# Surrogate-model predictions (not simulated directly)

When the (0001) surface of BiOI (P-3m1) is calculated with ML-r²SCAN+rVV10, the ionization potential is 6.38 eV.
We ran ML-r2SCAN meta-GGA on the (001) surface of magnesium rhodium fluoride Mg3Rh2F12 (P-421m, tetragonal) and found that its ionization potential is 7.23 eV.
When the (100) surface of aluminium sulphide (Cmc21, orthorhombic) is calculated with ML-r²SCAN+rVV10, the ionization potential is 6.92 eV.
When the (100) surface of NaRaGeTaO6 (F-43m, cubic) is calculated with ML-r2SCAN meta-GGA, the ionization potential is 4.85 eV.
When the (010) surface of AlSeI (Pnma) is calculated with ML-r²SCAN+rVV10, the ionization potential is 6.32 eV.
When the (111) surface of ZrGe2O6 (C2/c, monoclinic) is calculated with ML-r2SCAN meta-GGA, the ionization potential is 7.67 eV.
When the (10-11) surface of La2Pb(AsO4)2 (R-3m) is calculated with ML-r2SCAN meta-GGA, the ionization potential is 5.43 eV.
We ran ML-r2SCAN meta-GGA on the (10-2) surface of PbAl2Si2O8 (P21/c) and found that its ionization potential is 6.90 eV.
When the (101) surface of cesium chlorochromate (Pnma, orthorhombic) is calculated with ML-r2SCAN meta-GGA, the ionization potential is 7.23 eV.
We ran ML-r2SCAN meta-GGA on the (01-18) surface of NaBa3PaO6 (R-3c) and found that its ionization potential is 3.20 eV.
We ran ML-r²SCAN+rVV10 on the (10-2) surface of La(SH)2Br (P21/m, monoclinic) and found that its ionization potential is 6.33 eV.
We ran ML-r²SCAN+rVV10 on the (100) surface of indium copper hafnium selenide InCuHfSe3 (Pnma, orthorhombic) and found that its ionization potential is 4.53 eV.
We ran ML-r²SCAN+U on the (20-1) surface of NaFeP2O7 (C2, monoclinic) and found that its ionization potential is 7.04 eV.
When the (113) surface of Rb2TlSb2F10 (Pmmm) is calculated with ML-r2SCAN meta-GGA, the ionization potential is 6.54 eV.
When the (110) surface of zirconium tin oxide ZrSnO4 (Pmc21, orthorhombic) is calculated with ML-r2SCAN meta-GGA, the ionization potential is 7.47 eV.
We ran ML-r²SCAN+rVV10 on the (010) surface of Al6In3BN10 (Pmc21, orthorhombic) and found that its ionization potential is 5.24 eV.
When the (112) surface of C4H6CoN14 (P-42m, tetragonal) is calculated with ML-r²SCAN+rVV10, the ionization potential is 5.22 eV.
We ran ML-r2SCAN meta-GGA on the (10-11) surface of barium orthoborate (R-3c, rhombohedral) and found that its ionization potential is 3.77 eV.
We ran ML-r2SCAN meta-GGA on the (100) surface of zinc cobalt tantalum nitride Zn3CoTaN4 (P-1, triclinic) and found that its ionization potential is 4.46 eV.
We ran ML-r2SCAN meta-GGA on the (10-1) surface of calcium silver bismuth sulfide CaAgBiS3 (P21/m, monoclinic) and found that its ionization potential is 4.40 eV.
We ran ML-r²SCAN+rVV10 on the (010) surface of NdSeI (Pca21, orthorhombic) (remark: 4f levels left out) and found that its ionization potential is 6.34 eV.
When the (001) surface of (H3O)AsF6 (P-1, triclinic) is calculated with ML-r²SCAN+rVV10, the ionization potential is 9.85 eV.
When the (1-12) surface of gallium niobium nitride GaNb3N6 (P1, triclinic) is calculated with ML-r2SCAN meta-GGA, the ionization potential is 5.72 eV.
We ran ML-r²SCAN+rVV10 on the (010) surface of beryllium aluminum tin fluoride BeAl2SnF4 (Pc, monoclinic) and found that its ionization potential is 5.02 eV.